ZnInSbPo [R3m, rhombohedral] / ML-r2SCAN+rVV10 / plasma frequency: 0.90 eV
MgTi6S12 [C2/m, monoclinic] / ML-r²SCAN / plasma frequency: 2.11 eV
La3BCCl3 [P21/m, monoclinic] / ML-r2SCAN+rVV10, from the Fermi surface / mean plasma frequency: 1.77 eV
Y4S2Se [R-3m, rhombohedral] / ML-r2SCAN+rVV10 / plasma frequency: 2.37 eV
MgCuAl2 [Cmcm, orthorhombic] / ML-r²SCAN / plasma frequency: 6.27 eV
Y5Al6Ni4 [F-43c, cubic] / ML-r²SCAN / plasma frequency: 1.86 eV
Zn7CrGa2 [I-43m] / ML-r²SCAN / plasma frequency: 4.31 eV
Zr2InB2 [Cmmm, orthorhombic] / ML-r²SCAN / plasma frequency: 3.97 eV
Ti3GaAuS6O2 [P31m, trigonal] / ML-r2SCAN+rVV10, from the Fermi surface / mean plasma frequency: 0.29 eV
Rh2ZrAl [I4/mmm, tetragonal] / ML-r²SCAN / plasma frequency: 4.75 eV
Ca4SiP [P4/mmm, tetragonal] / ML-r²SCAN / plasma frequency: 2.63 eV
EuCrAmSnO6 [F-43m] / ML-r2SCAN+U / plasma frequency: 0.66 eV
Ca2Pd4AuSb3 [P-4m2] / ML-r²SCAN / plasma frequency: 4.36 eV
Hf3AsO [Cmcm, orthorhombic] / ML-r²SCAN / plasma frequency: 3.50 eV
Mg2Nb2Pb7C3 [P-3m1, trigonal] / ML-r²SCAN / plasma frequency: 5.12 eV
Y15Sc4Ni5As21Au14 [C2, monoclinic] / ML-r²SCAN / plasma frequency: 1.33 eV